Rough figures, taken from calculations and perturbed at random.

This section concerns substitutional P on Si site 1 (3 Ge and 1 Si neighbours) in plane 1 of the a-Ti₀.₅₀(Si,Ge)0.50/Si₀.₅Ge₀.₅ contact (wide sample 10), whose segregation energy from the bulk in approximate r2SCAN (VASP, relaxed) is about -0.7 eV.
For a C(O)-C(O) pair in alpha-Al₂O₃ (remark: C_O–C_O(+6) may not be converged; a level of C_O–C_O may be missing), the metastable transition level below conduction band (+6/+5) at the approximate HSE06 hybrid DFT level of theory is 6.3 eV.
In approximate r2SCAN with HSE06 band edges, the electron barrier associated with the VCoSi/O-terminated diamond (001) interface (remark: this method failed its lab check) is about 4.00 eV.
Next is the ReSi/3C-SiC (001) interface (remark: this method failed its lab check), where approximate r2SCAN with HSE06 band edges puts the hole barrier at 1.2 eV.
The table lists the approximate HSE06 hybrid DFT binding energy (positive if they attract) (between neutral defects) for a vacancy of N next to interstitial H in wurtzite AlN (P63mc) as 3.23 eV.
